ML estimates (not simulated directly)

ML-r2SCAN run on orthorhombic CaZnP14 [Pnma], temperature: 300 finished: directionally averaged lattice thermal conductivity κl at 300 K for a monoisotopic composition (Peierls–Boltzmann equation, r2SCAN) = 2.08 W/(m K)
ML-r2SCAN+rVV10 run on monoclinic Cs8GaBiBr2O6 [P21/c], at 300 K finished: κL (isotopically pure) = 0.38 W/(m K)
ML-r2SCAN run on orthorhombic Tm2CdS4 [Pnma], at 300 K finished: κL (isotopically pure) = 3.22 W/(m K)
ML-r2SCAN run on orthorhombic Sn3AsP3 [Pnma], temperature: 300 finished: directionally averaged lattice thermal conductivity κl at 300 K for a monoisotopic composition (Peierls–Boltzmann equation, r2SCAN) = 13.5 W/(m K)
ML-r2SCAN run on trigonal Li2SnO3 [P3112], at 300 K finished: κL (isotopically pure) = 3.8 W/(m K)
ML-r2SCAN run on trigonal Y2O2S [P-3m1], at 300 K finished: κL (isotopically pure) = 16.8 W/(m K)
ML-r2SCAN+rVV10 run on monoclinic CdSbP [C2], at 300 K finished: κL (isotopically pure) = 2.67 W/(m K)
ML-r2SCAN+rVV10 run on Cs2NpI2Br4 [I4/mmm], at 300 K finished: κL (isotopically pure) = 0.34 W/(m K)
ML-r2SCAN run on cubic Ra2ScPaO6 [Fm-3m] finished: directionally averaged lattice thermal conductivity κl at 300 K for a monoisotopic composition (Peierls–Boltzmann equation, r2SCAN) = 5.3 W/(m K)
ML-r2SCAN run on rhombohedral Co2Sn3S3 [R-3], at 300 K finished: κL (isotopically pure) = 8.7 W/(m K)
ML-r2SCAN run on orthorhombic Cu3TaSe2S2 [Cmm2], at 300 K finished: κL (isotopically pure) = 5.0 W/(m K)
ML-r2SCAN run on tetragonal Rb3Au2Br [P4/mmm] finished: directionally averaged lattice thermal conductivity κl at 300 K for a monoisotopic composition (Peierls–Boltzmann equation, r2SCAN) = 0.53 W/(m K)
ML-r2SCAN run on monoclinic Sr2HfSi2GeO10 [Pc] finished: directionally averaged lattice thermal conductivity κl at 300 K for a monoisotopic composition (Peierls–Boltzmann equation, r2SCAN) = 2.03 W/(m K)
ML-r2SCAN run on Dy2O2(O2) [P-43m], at 300 K finished: κL (isotopically pure) = 13.2 W/(m K)
ML-r2SCAN run on AgZn2GaS4 [I-42m] finished: directionally averaged lattice thermal conductivity κl at 300 K for a monoisotopic composition (Peierls–Boltzmann equation, r2SCAN) = 4.8 W/(m K)
ML-r2SCAN run on tetragonal Rb2PdC2 [P4122], temperature: 300 finished: directionally averaged lattice thermal conductivity κl at 300 K for a monoisotopic composition (Peierls–Boltzmann equation, r2SCAN) = 3.6 W/(m K)
ML-r2SCAN run on chalcopyrite BeGeP2, temperature: 300 finished: directionally averaged lattice thermal conductivity κl at 300 K for a monoisotopic composition (Peierls–Boltzmann equation, r2SCAN) = 80 W/(m K)
ML-r2SCAN+rVV10 run on orthorhombic Rb3Ni2S4 [Pnma], at 300 K finished: κL (isotopically pure) = 0.95 W/(m K)
ML-r2SCAN run on rhombohedral Li6SmSb3 [R-3m], temperature: 300 finished: directionally averaged lattice thermal conductivity κl at 300 K for a monoisotopic composition (Peierls–Boltzmann equation, r2SCAN) = 1.95 W/(m K)
ML-r2SCAN+U run on triclinic Li6Fe4SO4F16 [P-1], at 300 K finished: κL (isotopically pure) = 1.99 W/(m K)
ML-r2SCAN+rVV10 run on orthorhombic MgMn2S4 [Ama2], at 300 K finished: κL (isotopically pure) = 3.5 W/(m K)
ML-r2SCAN run on triclinic Nd4Zr3O12 [P-1], at 300 K finished: κL (isotopically pure) = 5.3 W/(m K)
ML-r2SCAN run on trigonal Zn2SiO4 [P-3], at 300 K finished: κL (isotopically pure) = 5.8 W/(m K)
ML-r2SCAN+rVV10 run on ZnSb2 [P21/c] finished: directionally averaged lattice thermal conductivity κl at 300 K for a monoisotopic composition (Peierls–Boltzmann equation, r2SCAN) = 7.3 W/(m K)